Machine-learning estimates, not calculations

ML-predicted HSE06 run on monoclinic ZrO2, F_i interstitial next to an O_i interstitial (remark: shallow levels aren't counted) finished: thermodynamic charge transition level (+1/-1) from the valence band = 1.48 eV
ML-predicted HSE06 run on β-Ga2O3, Re on the Ga site paired with an extra, interstitial Ni atom (remark: shallow levels aren't counted) finished: +1/0 level relative to the VBM = 3.45 eV
surrogate HSE06 run on zinc-blende BAs, nearest-neighbor pair of silicon in place of one arsenic atom and a calcium atom occupying a boron site (remark: shallow levels aren't counted) finished: ε(+1/0) referenced to the valence band edge = 0.14 eV
ML-predicted HSE06 run on wurtzite GaN, In atom occupying a Ga site next to interstitial Mn (remark: shallow levels aren't counted) finished: (+2/+1) level measured from the valence band maximum = 1.61 eV
ML-estimated DFT-HSE06 run on cadmium telluride, La-for-Cd substitution paired with the vanadium interstitial (remark: shallow levels aren't counted) finished: transition level above valence band (+2/+1) = 1.14 eV
ML-predicted HSE06 run on hexagonal BN, Cd occupying one B site paired with Li occupying one B site at nearest-neighbour distance (remark: shallow levels aren't counted) finished: +2/+1 thermodynamic level (from VBM) = 0.16 eV
ML-predicted HSE06 run on wurtzite ZnO, C on O's site next to Y on Zn's site (remark: shallow levels aren't counted) finished: transition level above valence band (+2/+1) = 0.56 eV
ML-HSE06 run on rutile GeO2, In-on-Ge substitution paired with N substituting for O at nearest-neighbour distance (remark: shallow levels aren't counted) finished: thermodynamic charge transition level (+2/-1) from the valence band = 0.97 eV
ML-estimated HSE06 run on monoclinic HfO2 (P21/c), complex of C substituting for Hf and Si on the Hf site (remark: shallow levels aren't counted) finished: transition level for +4/+3 relative to the VBM = 0.06 eV
surrogate HSE06 run on alpha-Al2O3, Fe on Al's site next to interstitial Cl (remark: shallow levels aren't counted) finished: transition level above valence band (0/-1) = 4.24 eV
surrogate HSE06 run on alpha-quartz SiO2 (P3221), extra Cr atom between lattice sites and one Sn atom in place of a host Si atom side by side (remark: shallow levels aren't counted) finished: transition level above valence band (0/-1) = 6.7 eV
estimated HSE06 run on zircon-type ZrSiO4, F on the O sublattice adjacent to Re on the Si sublattice (remark: shallow levels aren't counted) finished: transition level for -2/-3 relative to the VBM = 6.26 eV
ML-HSE06 run on zinc-blende SiGe (F-43m), Bi_Ge-Se_Si complex, an ordered alloy (remark: shallow levels aren't counted) finished: thermodynamic +2/+1 level above the valence band = 0.05 eV
ML-predicted HSE06 run on 4H-SiC, sodium interstitial beside manganese on the carbon site (remark: shallow levels aren't counted) finished: +1/0 charge-state transition energy above the VBM = 1.63 eV
estimated HSE06 run on Hf0.5Zr0.5O2 in hafnia's polar orthorhombic form, with Hf and Zr in alternate (001) planes, first-neighbour pair formed by the Zr monovacancy and the La_Hf substitutional defect (remark: shallow levels aren't counted) finished: transition level above valence band (+1/0) = 0.82 eV
ML-HSE run on ceria (CeO2) (Fm-3m), O vacancy complexed with a vanadium interstitial defect (remark: shallow levels aren't counted) finished: transition level above valence band (+1/0) = 3.11 eV
ML-estimated HSE06 run on silicon, nearest-neighbor pair of an extra, interstitial C atom and substitutional Pd on the Si sublattice (remark: shallow levels aren't counted) finished: location of ε(0/-1) above the valence band edge = 0.75 eV
ML-estimated HSE06 run on 2H-MoS2 (P63/mmc), complex of a Ba_Mo substitution and Ti on the Mo site (remark: shallow levels aren't counted) finished: -2/-3 level, VBM-referenced = 1.34 eV
ML-predicted HSE06 run on β-Si3N4, vacancy of N next to interstitial Cr (remark: shallow levels aren't counted) finished: ε(+1/0) − E_V = 2.26 eV
ML-HSE06 run on wurtzite AlN (P63mc), Cl on N's site next to Mo on Al's site (remark: shallow levels aren't counted) finished: thermodynamic +2/+1 level above the valence band = 3.11 eV
ML-HSE06 run on diamond-cubic Ge (Fd-3m), interstitial K next to interstitial Mn (remark: shallow levels aren't counted) finished: location of ε(+1/0) above the valence band edge = 0.7 eV
ML-HSE06 run on bixbyite Sc2O3, F_i defect and a single Cl atom replacing O on neighbouring sites (remark: shallow levels aren't counted) finished: position of the +2/0 level above the VBM = 1.18 eV
ML-HSE06 run on InGaZnO4 (P2/m), P-on-O substitution directly beside Ga substituting for Zn, an ordered alloy (remark: shallow levels aren't counted) finished: ε(+2/+1) referenced to the valence band edge = 1.45 eV
ML-predicted HSE06 run on hafnon, HfSiO4, substitutional In on the Hf sublattice paired with a Mg_Hf substitution (remark: shallow levels aren't counted) finished: (+1/0) level measured from the valence band maximum = 0.22 eV
estimated HSE06 run on wurtzite BeO, Ca on Be's site next to Hf on Be's site (remark: shallow levels aren't counted) finished: (0/-2) level measured from the valence band maximum = 8.58 eV
surrogate HSE06 run on rutile TiO2, Sc on the Ti site paired with an extra, interstitial Fe atom (remark: shallow levels aren't counted) finished: +1/0 ionization level above the VBM = 1.98 eV
surrogate HSE06 run on bixbyite In2O3, N replacing an O atom paired with interstitial Cr (remark: shallow levels aren't counted) finished: transition level above valence band (+5/+2) = 0.6 eV
surrogate HSE06 run on rutile SnO2, Si on O's site next to Si on Sn's site (remark: shallow levels aren't counted) finished: 0/-1 level, VBM-referenced = 2.79 eV
ML-HSE06 run on rock-salt MgO, N on O's site next to interstitial Fe (remark: shallow levels aren't counted) finished: energy of the 0/-1 transition above the valence band top = 5.56 eV
ML-predicted HSE06 run on C (Fd-3m), nearest-neighbour configuration of an interstitial O atom and an interstitial Co atom (remark: shallow levels aren't counted) finished: thermodynamic charge transition level (+1/-1) from the valence band = 2.93 eV
ML-HSE06 run on CaF2 (Fm-3m), vacancy on the Ca sublattice as a nearest neighbour of the N interstitial (remark: shallow levels aren't counted) finished: -1/-2 level relative to the VBM = 5.28 eV
ML-predicted HSE06 run on hexagonal La2O3, single N interstitial paired with the Li_La substitutional defect at nearest-neighbour distance (remark: shallow levels aren't counted) finished: transition level above valence band (-2/-3) = 3.08 eV